These calculated values have been blurred a little, so none is exact

h-BN (space group P63/mmc), C_B-O_N pair | approximate HSE06 | pair binding energy (C_B(-1) + O_N(-1) → C_B–O_N(-2)) 2.12 eV